{"formula": "monoclinic Sr2Ti3O8", "sg": "#12", "xc": "ML-r²SCAN, without spin-orbit coupling, over all directions", "average electron effective mass [m_e]": 2.73}
{"formula": "triclinic Ca3WO6 (tricalcium tungstate)", "sg": "#1", "xc": "ML-DFT-r2SCAN", "average electron effective mass [m_e]": 2.45}
{"formula": "BaFe2Te4", "sg": "I4/m", "xc": "ML-DFT-r2SCAN", "average electron effective mass [m_e]": 1.52}
{"formula": "monoclinic Rb2GeO2(OH)2·5H2O", "sg": "#4", "xc": "ML-r²SCAN+rVV10", "average electron effective mass [m_e]": 0.50}
{"formula": "Cs4CuAuAs2", "sg": "C2/m", "xc": "ML-r²SCAN+rVV10", "average electron effective mass [m_e]": 0.41}
{"formula": "LaNd3Gd3YO12", "sg": "I4/mmm", "xc": "ML-r²SCAN, without spin-orbit coupling, over all directions", "average electron effective mass [m_e]": 0.88}
{"formula": "monoclinic Bi12TeSeO24", "sg": "#4", "xc": "ML-DFT-r2SCAN", "average electron effective mass [m_e]": 1.35}
{"formula": "Ag2BrF·H2O", "sg": "P21", "xc": "ML-r²SCAN+rVV10", "average electron effective mass [m_e]": 0.38}
{"formula": "monoclinic LuRhI7", "sg": "#4", "xc": "ML-DFT-r2SCAN", "average electron effective mass [m_e]": 3.5}
{"formula": "monoclinic Li3Np2GaCuBiSe9", "sg": "#12", "xc": "ML-DFT-r2SCAN", "average electron effective mass [m_e]": 2.55}
{"formula": "monoclinic C6H8Cl2N2O2Zn", "sg": "#7", "xc": "ML-r²SCAN+rVV10", "average electron effective mass [m_e]": 8.4}
{"formula": "triclinic C12H8N6Ga2S2", "sg": "#2", "xc": "ML-r²SCAN+rVV10", "average electron effective mass [m_e]": 4.9}
{"formula": "orthorhombic RbBa2SrCu2Se3F3", "sg": "#67", "xc": "ML-DFT-r2SCAN", "average electron effective mass [m_e]": 0.42}
{"formula": "monoclinic BaCa2Ga2N4", "sg": "#8", "xc": "ML-DFT-r2SCAN", "average electron effective mass [m_e]": 0.32}
{"formula": "monoclinic (NO2)2(S3O10)", "sg": "#9", "xc": "ML-r²SCAN+rVV10", "average electron effective mass [m_e]": 23.5}
{"formula": "monoclinic CsFeB4O6F3", "sg": "#14", "xc": "ML-r²SCAN+U", "average electron effective mass [m_e]": 28}
{"formula": "triclinic TiNb3(VO4)6", "sg": "#1", "xc": "ML-r²SCAN+U", "average electron effective mass [m_e]": 1.57}
{"formula": "tetragonal ZnGaAlTe4", "sg": "#82", "xc": "ML-r²SCAN+rVV10", "average electron effective mass [m_e]": 0.40}
{"formula": "triclinic Li6MgRe2H22", "sg": "#2", "xc": "ML-DFT-r2SCAN", "average electron effective mass [m_e]": 2.24}
{"formula": "monoclinic NaBiC6H3F5", "sg": "#4", "xc": "ML-r²SCAN+rVV10", "average electron effective mass [m_e]": 1.96}
{"formula": "orthorhombic TiO(SO4)·H2O", "sg": "#19", "xc": "ML-DFT-r2SCAN", "average electron effective mass [m_e]": 4.7}
{"formula": "YBiMgSiO6", "sg": "Pc", "xc": "ML-DFT-r2SCAN", "average electron effective mass [m_e]": 1.01}
{"formula": "tetragonal Li3AmTiF12", "sg": "#139", "xc": "ML-DFT-r2SCAN", "average electron effective mass [m_e]": 23.2}
{"formula": "orthorhombic CuRhSiSe4", "sg": "#74", "xc": "ML-DFT-r2SCAN", "average electron effective mass [m_e]": 0.39}
{"formula": "monoclinic Be3PtO2(BO3)2", "sg": "#8", "xc": "ML-DFT-r2SCAN", "average electron effective mass [m_e]": 3.1}
{"formula": "AsTeH", "sg": "P3m1", "xc": "ML-r²SCAN+rVV10", "average electron effective mass [m_e]": 0.192}
{"formula": "monoclinic Na3Ti2V3Br4Cl14", "sg": "#15", "xc": "ML-r²SCAN+U+rVV10", "average electron effective mass [m_e]": 11.8}
{"formula": "monoclinic Cs2KNp3O12", "sg": "#8", "xc": "ML-DFT-r2SCAN", "average electron effective mass [m_e]": 15.7}
{"formula": "rhombohedral Sr2Ca4OF10", "sg": "#166", "xc": "ML-DFT-r2SCAN", "average electron effective mass [m_e]": 0.63}
{"formula": "cubic Sn3P4", "sg": "#215", "xc": "ML-r²SCAN+rVV10", "average electron effective mass [m_e]": 0.29}
{"formula": "monoclinic Ba3WUN6", "sg": "#5", "xc": "ML-r²SCAN+rVV10", "average electron effective mass [m_e]": 6.2}
{"formula": "orthorhombic LiScCl4", "sg": "#62", "xc": "ML-r²SCAN+rVV10", "average electron effective mass [m_e]": 4.8}